Crystal; Symmetry; System; Theory; ΔE for site exchange of a nearby atom pair [eV]
Ti3Zn2In2; Cmmm; In and Ti on each other's sites, charge: 0; ML-r2SCAN; 1.34
Ca₂NiS; #63; (Ca_Ni + Ni_Ca) defect complex, charge: 0; ML-r2SCAN; 3.58
LaPd₂Au; #51; (Pd_Au + Au_Pd) defect complex, charge: 0; ML-r2SCAN; 0.49
ZrMnGe₂; #55; (Mn_Ge + Ge_Mn) defect complex, charge: 0; ML-r2SCAN; 1.95
Pd3Al; I4/mcm; Al and Pd on each other's sites, charge: 0; ML-r2SCAN; 1.41
LaNb2SiO8; P3m1; La and Nb on each other's sites, charge: 0; ML-r2SCAN; 2.93
Zr₃C₂S; #194; (S_Zr + Zr_S) defect complex, charge: 0; ML-r2SCAN; 9.76
inverse perovskite Ti₃InN; -; (In_Ti + Ti_In) defect complex, charge: 0; ML-r2SCAN; 3.19
CaYCuSi3; Fmmm; Cu and Si on each other's sites, charge: 0; ML-r2SCAN+rVV10; 0.73
Y₃Ti; #223; (Ti_Y + Y_Ti) defect complex, charge: 0; ML-r2SCAN; 0.85
Cr₂Al₃Si₃; #14; (Al_Si + Si_Al) defect complex, charge: 0; ML-r2SCAN; 0.13
Sc₂Pt₂Bi; #127; (Sc_Bi + Bi_Sc) defect complex, charge: 0; ML-r2SCAN; 1.30